Surrogate-model predictions

Substitutional F on the O site with the Be-on-Hf substitution as its nearest neighbour in ferroelectric orthorhombic HfO2 was studied in surrogate HSE06, where its Fermi-level-dependent binding energy at mid-gap equals 1.09 eV. Within ML-HSE06, a single Ge atom replacing Ga next to the Ga_i defect in wurtzite GaN [P63mc] is found to have an association energy for Ge_Ga(+1) + Ga_i(+1) + 2 e⁻ → Ge_Ga–Ga_i(0) of 0.37 eV. Within ML-predicted HSE06, a nearest-neighbor pair of a K atom occupying an Al site and a Hf_Al substitution in θ-Al2O3 is found to have a binding energy (positive if they attract) (Hf_Al(+1) + K_Al(-1) → Hf_Al–K_Al(0)) of 0.83 eV.